A fitted model's guesses for possibly hypothetical materials:

crystal; space group; system; functional; remark; result
PTeSe glass (atomic ratio P:Te:Se = 28:34:38); -; -; ML-r2SCAN+rVV10; a learned potential made the glass; mass density (ρ) 4.47 g/cm³
InGaP (50% In)/In0.4375Ga0.5625As0.125P0.875 heterostructure, strained to GaAs (001); -; -; ML-HSE06 + SOC; this method failed a lab check; VBM of In0.5Ga0.5P relative to In0.4375Ga0.5625As0.125P0.875 -0.09 eV
(1 0 1) orthorhombic ErRhSi surface; Pnma; -; ML-RPBE; -; E_ads(O) from RPBE -1.77 eV
C14H14O2Te; P-1; -; ML-r2SCAN+rVV10; -; hole effective mass 5.7 m_e
orthorhombic O5RaTi2; Pnma; -; ML-r2SCANh; without LO-TO splitting; maximum zone-center phonon frequency (no LO-TO splitting) 908 cm^-1
VRh/InAlAs2(001) contact; -; -; ML-r2SCAN with HSE06 band edges; this method failed a lab check; n-type Schottky barrier 0.59 eV
cubic zinc; Fm-3m; isolated Ta solute atom; ML-DFT (r2SCAN); -; enthalpy of solution from the pure element 0.89 eV
Ta–Si–Y–O glass (17.5 at.% Ta, 11.1 at.% Si, 2.2 at.% Y and 69.2 at.% O); -; -; ML-DFT (r2SCAN); a learned potential made the glass; formation energy -2.99 eV atom⁻¹